Surrogate-model predictions

Task: estimate the surrogate HSE06 result for one P atom in place of a host Hf atom directly beside the I-on-O substitution in monoclinic HfO2 in P21/c (remark: shallow levels aren't counted).
Answer: transition level for -2/-4 relative to the VBM 5.38 eV